Machine-learning estimates, not calculations

Within ML-HSE06, As on the Si sublattice with the Ni_i defect as its nearest neighbour in 4H-SiC is found to have a pair binding energy at total charge 0 of 0.68 eV. Within estimated HSE06, an I atom occupying an O site beside Ga at a Zr site in baddeleyite (ZrO2) is found to have a defect-pair binding energy for Ga_Zr(0) + I_O(+2) → Ga_Zr–I_O(+2) of 2.16 eV. Within ML-predicted HSE06, a beryllium atom at an interstitial site beside phosphorus replacing an aluminum atom in θ-Al2O3 is found to have an association energy for P_Al(+2) + Be_i(+2) → P_Al–Be_i(+4) of -1.66 eV. Within estimated HSE06, S on Se's site next to Sc on Zn's site in zinc-blende ZnSe (F-43m) is found to have a binding energy, neutral complex from neutral partners of 0.11 eV. Within ML-HSE06, Y on B's site next to interstitial O in hexagonal BN is found to have a binding energy of the pair in charge state -2 of 1.86 eV. A Cu_Hf substitution beside substitutional B on the Hf sublattice in HfZrO4 (Pc) (an ordered alloy) was studied in surrogate HSE06, where its defect-pair binding energy for B_Hf(+1) + Cu_Hf(+1) → B_Hf–Cu_Hf(+2) equals 1.34 eV. Within estimated HSE06, a single Li interstitial as a nearest neighbour of an interstitial Ga atom in monoclinic Ga2O3 is found to have a fixed-charge binding energy for Ga_i(+3) + Li_i(+1) → Ga_i–Li_i(+4) of -0.84 eV. Within ML-estimated HSE06 hybrid DFT, a pair made of vanadium in an interstitial position and arsenic incorporated on the silicon sublattice in zinc-blende Si₀.₅Ge₀.₅ (an ordered alloy) is found to have a binding energy E_b for As_{Si}• + vanadiumᵢ• → (As_{Si}-vanadiumᵢ)•• (> 0 is attractive) of -0.18 eV. Within ML-HSE06, substitutional Mg on the Cd site adjacent to a single Ni atom replacing Cd in zinc-blende CdTe is found to have a pair binding energy (Mg_Cd(0) + Ni_Cd(0) → Mg_Cd–Ni_Cd(0)) of 0.03 eV. Within ML-predicted HSE06, a nearest-neighbor pair of an extra, interstitial Ni atom and an extra, interstitial H atom in zinc-blende AlAs is found to have a pair binding energy at total charge +1 of 0.46 eV. Within ML-predicted HSE06, interstitial C next to interstitial Fe in bixbyite Y2O3 is found to have a binding energy for C_i(-2) + Fe_i(0) → C_i–Fe_i(-2) of 0.61 eV. Within estimated HSE06, La replacing an O atom beside a B_La substitution in hexagonal La2O3 is found to have a binding energy, neutral complex from neutral partners of 2.62 eV.